Estimated by a model fitted to DFT

Q: What does ML-predicted DFT-HSE06 give for Al on Ga's site next to K on Ga's site in wurtzite GaN (space group P63mc)?
A: The binding energy of the complex for Al<sub>Ga</sub><sup>×</sup> + K<sub>Ga</sub>′′ ⇌ (Al<sub>Ga</sub>–K<sub>Ga</sub>)′′ (positive means attraction) is 0.13 eV.

Q: What does surrogate DFT-HSE06 give for Ge on Si's site next to Y on Si's site in alpha-quartz SiO2 (space group P3221)?
A: The binding energy of the complex for Ge<sub>Si</sub><sup>×</sup> + Y<sub>Si</sub><sup>•</sup> ⇌ (Ge<sub>Si</sub>–Y<sub>Si</sub>)<sup>•</sup> (positive means attraction) is 0.28 eV.

Q: What does estimated DFT-HSE06 give for the Cl-S pair (Cl<sub>O</sub>–S<sub>O</sub>) in cubic In<sub>2</sub>O<sub>3</sub>?
A: The binding energy of the complex for Cl<sub>O</sub><sup>•</sup> + S<sub>O</sub><sup>••••</sup> ⇌ (Cl<sub>O</sub>–S<sub>O</sub>)<sup>•••••</sup> (positive means attraction) is -0.87 eV.

Q: What does estimated DFT-HSE06 give for B on Si's site next to interstitial N in 4H-SiC (space group P63mc)?
A: The binding energy of the complex for B<sub>Si</sub>′ + N<sub>i</sub><sup>×</sup> ⇌ (B<sub>Si</sub>–N<sub>i</sub>)′ (positive means attraction) is 1.17 eV.

Task: estimate the ML-DFT-HSE06 result for the Pt-Cu pair (Pt<sub>Ge</sub>–Cu<sub>i</sub>) in zinc-blende SiGe (an ordered alloy).
Answer: binding energy of the complex for n-type limit, E<sub>F</sub> = E<sub>c</sub> (positive means attraction) 0.93 eV

Q: What does ML-predicted DFT-HSE06 give for Sb on In's site next to Ti on In's site in zinc-blende InP (space group F-43m)?
A: The binding energy of the complex for p-type limit, E<sub>F</sub> = E<sub>v</sub> (positive means attraction) is -0.53 eV.

Q: What does ML-estimated DFT-HSE06 give for the Mn-Sr pair (Mn<sub>Hf</sub>–Sr<sub>Hf</sub>) in polar orthorhombic HfO<sub>2</sub> (space group Pca2<sub>1</sub>)?
A: The binding energy of the complex for Mn<sub>Hf</sub>′ + Sr<sub>Hf</sub>′′ ⇌ (Mn<sub>Hf</sub>–Sr<sub>Hf</sub>)′′′ (positive means attraction) is 0.01 eV.

Q: What does ML-DFT-HSE06 give for a pair made of Ni at a substitutional site and an interstitial vanadium atom in Si?
A: The binding energy of the complex for Ni<sub>Si</sub>′ + vanadium<sub>i</sub><sup>×</sup> ⇌ (Ni<sub>Si</sub>–vanadium<sub>i</sub>)′ (positive means attraction) is 1.45 eV.